Output of a DFT surrogate for known or invented materials (not simulated directly).

formula, method, dens. [g cm⁻³]
"melt-quenched amorphous Y2O3-SiO2 (42.9 mol% Y2O3, balance SiO2)", an ML model of a learned potential, 4.2
melt-quenched amorphous Si0.59Y0.27Ta0.14OxNy (N/(N+O) = 0.19), an ML model of a learned potential, 4.1
melt-quenched amorphous As9Ge24S36Te31, an ML model of a learned potential, 4.0
melt-quenched amorphous Ga5Se54Si9Te32, an ML model of a learned potential, 4.5